According to ML-r2SCAN, Ba2Y5ZnGa3SbPd8 [P-6m2] has an estimated electronic band gap of 0.00 eV.
According to ML-r2SCAN, Ca2ZrPd3 [R-3m] has a G-modulus of 33.5 GPa.
According to an ML model of a dielectric-dependent hybrid with spin–orbit coupling, the β-(In0.125Ga0.875)2O3/β-Al1.25In0.5Ga0.25O3 heterojunction, pseudomorphic on β-Al1.25In0.25Ga0.5O3(−201) (remark: this method failed a lab check) has a conduction band step from β-In0.25Ga1.75O3 to β-Al1.25In0.5Ga0.25O3 of 0.66 eV.
At the ML-r²SCAN+rVV10 with HSE06 band edges level, Ru(0001) on Si2N2O(110) (sinoite structure) shows a barrier height Φ_Bn of 4.23 eV.